# ML estimates (not simulated directly)

With ML-r2SCAN+rVV10, we obtain for a film of Sn(100) on IrO2(110) (remark: this method failed a lab check) a work of separation of 2.27 J/m².

With ML-r2SCAN+rVV10, we obtain for amorphous Hf–Zr–W–Te–O (22.8 at.% Hf, 6.2 at.% Zr, 2.3 at.% W, 1.3 at.% Te and 67.4 at.% O) (remark: a learned potential made the glass) a Young's modulus of 129 GPa.